Within ML-r2SCAN, MgTiNi₂Sb₂ in I-42d, no. 122 is found to have a hole Fröhlich parameter α_h of 0.18.
Li2BaS2 in I4/mmm was studied in ML-r²SCAN+rVV10 and r²SCAN, where its hole Fröhlich parameter α_h equals 2.8.
Within ML-r²SCAN+rVV10 and r²SCAN, BaH₂ in P2₁/c, no. 14 is found to have a hole Fröhlich parameter α_h of 2.0.
Within ML-r2SCAN, Sr₃GeTe₅ in I4/mcm, no. 140 is found to have a hole Fröhlich parameter α_h of 1.4.
Within ML-r²SCAN+rVV10 and r²SCAN, K3TlTh2Se6 in C2/m is found to have a hole Fröhlich parameter α_h of 2.8.
Within ML-r2SCAN, Ag2SnTeO6 in P21/c is found to have a hole Fröhlich parameter α_h of 5.
Y2TiO5 in C2/c was studied in ML-r2SCAN, where its hole Fröhlich parameter α_h equals 5.
Y36W5MoO72 in P-1 was studied in ML-r2SCAN, where its hole Fröhlich parameter α_h equals 7.
RaPuI6 in Pmma was studied in ML-r²SCAN+rVV10 and r²SCAN, where its hole Fröhlich parameter α_h equals 2.9.
Within ML-r2SCAN, PrIn(PO₄)₂ in I-4m2, no. 119 is found to have a hole Fröhlich parameter α_h of 6.
Cu₃TaS₃Se in P2/c, no. 13 was studied in ML-r²SCAN+rVV10 and r²SCAN, where its hole Fröhlich parameter α_h equals 0.16.
Sr₂MoO₅ in C2/m, no. 12 was studied in ML-r2SCAN, where its hole Fröhlich parameter α_h equals 9.
Within ML-r²SCAN+rVV10 and r²SCAN, K₂CuVTe₄ in Fddd, no. 70 is found to have a hole Fröhlich parameter α_h of 1.3.
Within ML-r2SCAN, YAg₃O₃ in R-3, no. 148 is found to have a hole Fröhlich parameter α_h of 3.
C₁₃H₁₆N₆O in P-1, no. 2 was studied in ML-r2SCAN, where its hole Fröhlich parameter α_h equals 5.
LaInS3 in Pnma was studied in ML-r2SCAN, where its hole Fröhlich parameter α_h equals 1.8.